| crystal | theory | remark | threshold voltage shift [V] |
|---|---|---|---|
| amorphous SiO2/HfO2 gate stack with 75% Ho–25% Be oxide dipole layer | ML-DFT-r2SCAN | a learned potential made the glass; this method failed a lab check; the HfO2 is largely crystalline | -0.279 |
| amorphous SiO2/HfO2 gate stack with 75% Te–25% Sm oxide dipole layer | ML-DFT-r2SCAN | a learned potential made the glass; this method failed a lab check; the HfO2 is largely crystalline | -0.700 |
| a-SiO2/a-HfO2 interface with BiO_x interlayer (Bi dose 10.9×10¹⁴ cm⁻²) | ML-DFT-r2SCAN | a learned potential made the glass; this method failed a lab check; the HfO2 is largely crystalline | -0.719 |
| amorphous SiO2/HfO2 with an oxide layer of 75% Ta and 25% Pr | ML-DFT-r2SCAN | a learned potential made the glass; this method failed a lab check; the HfO2 is largely crystalline | -0.241 |
| amorphous SiO2/HfO2 gate stack with 75% Ga–25% Ca oxide dipole layer | ML-DFT-r2SCAN | a learned potential made the glass; this method failed a lab check; the HfO2 is largely crystalline | -0.215 |
| amorphous SiO2/HfO2 with an oxide layer of 50% Ga and 50% Tc | ML-DFT-r2SCAN | a learned potential made the glass; this method failed a lab check; the HfO2 is largely crystalline | -0.064 |
| SiO2/HfO2 (amorphous, oxide dipole layer with Dy/Zr = 50/50, Dy + Zr dose: 10.9×10¹⁴ atoms/cm²) | ML-DFT-r2SCAN | a learned potential made the glass; this method failed a lab check; the HfO2 is largely crystalline | -0.233 |
| amorphous SiO2/HfO2 gate stack with 75% Ta–25% Sc oxide dipole layer | ML-DFT-r2SCAN | a learned potential made the glass; this method failed a lab check; the HfO2 is largely crystalline | -0.119 |
| amorphous SiO2/HfO2 with an oxide layer of 75% Ac and 25% Gd | ML-DFT-r2SCAN | a learned potential made the glass; this method failed a lab check; the HfO2 is largely crystalline | -0.579 |
| amorphous SiO2/HfO2 gate stack with 75% Ge–25% Ti oxide dipole layer | ML-DFT-r2SCAN | a learned potential made the glass; this method failed a lab check; the HfO2 is largely crystalline | -0.070 |
| amorphous SiO2/HfO2 gate stack with 75% Lu–25% Sr oxide dipole layer | ML-DFT-r2SCAN | a learned potential made the glass; this method failed a lab check; the HfO2 is largely crystalline | -0.497 |
| amorphous SiO2/HfO2 gate stack with 75% Ti–25% Nd oxide dipole layer | ML-DFT-r2SCAN | a learned potential made the glass; this method failed a lab check; the HfO2 is largely crystalline | -0.186 |